Properties predicted by machine learning for real and hypothetical materials:

At the ML-r2SCAN level, Zr₈ScTi₇Zn₈Ga₈ in P4mm, #99 shows a free-carrier plasma frequency of 2.40 eV.
At the ML-HSE06 level, C₉Cl₁₂Tl₄O₃ in P1̄, #2 shows an estimated bandgap energy of 4.30 eV.
According to ML-r2SCAN+rVV10 on a learned potential's paths, Scᵢ diffusion in rubidium cerium scandium sulfide (Rb₃CeSc₂S₆) in C2/m, #12 (ion charge: 2, path: the easiest) has a barrier height for migration of 1.62 eV.
At the ML-r2SCAN level, glassy TaBaSiSrOxNy (Ta:Ba:Si:Sr = 53:26:11:10, O:N = 88:12) (remark: a learned potential made the glass) shows a static relative permittivity ε_r of 14.7.
At the ML-r2SCAN level, bismuth nickel iodide (Bi₂Ni₂I) in C2, #5 shows a bulk resistivity at room temperature of 66 micro-ohm cm.
At the ML-HSE06 level, Sc₅PTe₄ in P2/c, #13 shows an estimated bandgap energy of 0.00 eV.
At the ML-r2SCAN level, glassy Si₀.₄₄Ta₀.₃₄Al₀.₁₃Ti₀.₀₉O₂.₁₀₅ (remark: a learned potential made the glass) shows an estimated band gap including tail states of 3.44 eV.
According to ML-r2SCAN, Ge2O(BO3)2 in Cm has an estimated bandgap energy of 5.10 eV.
At the ML-r2SCAN with HSE06 band edges level, a vacant O site in Cu₂MgSiSe₃O in Cm, #8 (at the defect's most favorable μ limit) (remark: further charges may be stable) shows a formation energy with the Fermi level at midgap of 1.81 eV.
According to ML-HSE06 with spin–orbit coupling, the In₀.₀₆₂₅Ga₀.₉₃₇₅N/In₀.₁₈₇₅Ga₀.₈₁₂₅N heterojunction, pseudomorphic on Al₀.₁₈₇₅Ga₀.₈₁₂₅N(0001) (remark: this method failed a lab check) has a conduction-band offset (In₀.₁₈₇₅Ga₀.₈₁₂₅N minus In₀.₀₆₂₅Ga₀.₉₃₇₅N) of -0.36 eV.
According to ML-r2SCAN+rVV10, Y(0001) on BaO-ended BaZrO3(001) (cubic perovskite structure) (remark: this method failed a lab check) has an ideal work of separation (W_sep) of 1.16 J/m².
According to ML-r2SCAN, glassy SnSiOxNy (Sn:Si = 52:48, O:N = 82:18) (remark: a learned potential made the glass) has a static relative permittivity ε_r of 11.5.
At the ML-r2SCAN+rVV10 with HSE06 band edges level, W (110)/KMgF₃ (110) shows an n-type SBH of 3.19 eV.
According to ML-revTPSS, AsAu₈Ge₃Si₄ in Pm3̄m, #221 has a formation energy from the elements of 0.09 eV per atom.
At the ML-r2SCAN+rVV10 level, 1L TiS₃ on a Co (101̄0) electrode shows an unrelaxed work of separation W_sep of 3.09 J/m².
At the ML-r2SCAN level, the (101) surface of NaScSi₂O₆ in P1, #1 shows an ionization potential of 6.39 eV.
At the ML-r2SCAN+rVV10 level, cesium aluminum selenide (Cs₂AlSe₄) in C2/m, #12 (temp. 300 K) shows a κ_lat without phonon-isotope scattering of 0.58 W/(m·K).
At the ML-r2SCAN level, a dilute W solute in Cu in Fm-3m shows a solution enthalpy referenced to the pure solute element of 2.58 eV.
At the ML-r2SCAN+rVV10 level, glassy Si₀.₄₉Y₀.₃₄P₀.₁₇O₁.₉₁₅ (remark: a learned potential made the glass) shows a density (d) of 3.37 g/cm^3.
At the ML-r2SCAN level, the (310) surface of scandium zirconium silicide (ScZr₂Si) in P4₂/n, #86 shows an E_vac − E_F of 3.49 eV.
According to ML-HSE06 with spin–orbit coupling, the In₀.₉₃₇₅Al₀.₀₆₂₅As₀.₈₇₅Sb₀.₁₂₅/Al₀.₁₂₅Ga₀.₈₇₅Sb heterojunction, pseudomorphic on GaSb(001) (remark: this method failed a lab check) has a conduction-band offset (Al₀.₁₂₅Ga₀.₈₇₅Sb minus In₀.₉₃₇₅Al₀.₀₆₂₅As₀.₈₇₅Sb₀.₁₂₅) of 0.89 eV.
According to ML-HSE06 on a learned potential's paths, vacancy-mediated S self-diffusion in yttrium indium sulfide (Y₃InS₆) in Ia3̄, #206 (ion charge: -2, path: the easiest) has a barrier height for migration of 1.02 eV.
According to ML-r2SCAN, Al2TiO5 in Cmcm (remark: without LO-TO splitting) has a highest Γ-point phonon frequency of 882 1/cm.
At the ML-r2SCAN level, LaPdCuGa in R3m shows a shear elastic modulus of 27.0 GPa.